formula, symmetry, system, theory, result
LaGa3Si2, "P6/mmm, no. 191", -, ML-r2SCAN, absorption of a small sphere in water (700 to 1350 nm) 2.69 μm²/μm³
Cs2RbGaGe6C6N14, P21/c, (100) surface, ML-r2SCAN, predicted gap at face 2.83 eV
Cu (100) [Fm-3m] on top of InGaSb2 (100) [P-4m2] [zincblende (110)], -, -, ML-r2SCAN+rVV10, shortest distance across 2.48 Å
BaAc2S2Se6, "P-1, no. 2", -, ML-r2SCAN, r2SCAN gap without the coupling 1.20 eV